Output of a DFT surrogate for known or invented materials (not calculations):

* Pd(001) on a tetragonal zirconia-structured HfO₂(001) substrate: ML-r2SCAN+rVV10 with HSE06 band edges Schottky barrier to the conduction band 2.34 eV